| Formula | Space group | Case | Functional | Remark | Result |
|---|---|---|---|---|---|
| Ti4V2O9 (titanium vanadium oxide) | Cc | - | ML-r2SCAN+U | - | average electron effective mass 6.8 mₑ |
| OsZr electrode on ZrO2, interfacial oxygen 2 nm⁻² | - | - | ML-r2SCAN | a learned potential made the glass; this method failed a lab check | effective work function of the metal on the dielectric 3.71 eV |
| Ge12As8Se5(100) | Cmcm | - | ML-RPBE | - | RPBE adsorption energy of Cl 0.13 eV |
| VNTe | Pca21 | - | ML-r2SCAN+rVV10 | - | estimated energy gap 0.00 eV |
| V3Tl2HS6(11-22) | P63/mcm | - | ML-PBEsol | - | surface energy γ 0.49 J/m2 |
| LaRu2–N-terminated diamond(001) interface | - | - | ML-r2SCAN with HSE06 band edges | this method failed a lab check | Schottky barrier to the conduction band 3.44 eV |
| 67.9ZrO2-25.8Al2O3-6.3SrO glass (mol%) | - | - | ML-r2SCAN with HSE06's shift | a learned potential made the glass; this method failed a lab check | estimated Eg (Tauc) 5.35 eV |
| Sb3InSn5 | Imm2 | (101) surface | ML-r2SCAN | - | surface energy γ 0.38 J/m2 |